ML-r2SCAN+rVV10 gives C₄H₆CdFN₂O₄P (space group P-1) a C12 of 20 GPa.
ML-r2SCAN predicts that Zr₂CuRu₈ (space group P4/mmm) has a C12 of 186 GPa.
ML-r2SCAN predicts that Sr₂Se₃Al₄As (space group Aea2) has a C12 of 32 GPa.
ML-r2SCAN+U gives Ba₂GaNbO₆ (space group Fm-3m) a C12 of 123 GPa.
ML-r2SCAN predicts that Mg₂Pd₃Pt (space group Cmmm) has a C12 of 103 GPa.
ML-r2SCAN predicts that Ge₅VCr₄ (space group P4/mmm) has a C12 of 49 GPa.
ML-r2SCAN predicts that Sr₂Pt₃CoGe₄ (space group P-4m2) has a C12 of 58 GPa.
ML-r2SCAN gives Ca₂CoPd₃Ge₄ (space group I4/mcm) a C12 of 56 GPa.
ML-r2SCAN+U gives Y₂MnFeO₆ (space group P2₁/c) a C12 of 147 GPa.
ML-r2SCAN predicts that Sr₄TaCd₂SbO₁₂ (space group P4/nmm) has a C12 of 87 GPa.
ML-r2SCAN predicts that Y3PtIr2In3 (space group R3m) has a C12 of 100 GPa.
ML-r2SCAN predicts that WOs₅ (space group Cmmm) has a C12 of 236 GPa.